formula & symmetry & theory & refractive index at 589 nm \\
\hline
C$_{28}$H$_{26}$N$_{4}$NiTe$_{4}$ & P$\bar{1}$ & ML-r²SCAN+rVV10 shifted to the HSE06 gap & 2.1 \\
CsNaThCl6 & P-1 & ML-r²SCAN shifted to the HSE06 gap+SOC & 1.6 \\
nickel sodium fluoride NiNa$_{3}$F$_{6}$ & R$\bar{3}$ & ML-r²SCAN shifted to the HSE06 gap & 1.5 \\
radium gadolinium protactinium oxide Ra$_{2}$GdPaO$_{6}$ & Fm$\bar{3}$m & ML-r²SCAN shifted to the HSE06 gap & 2.0 \\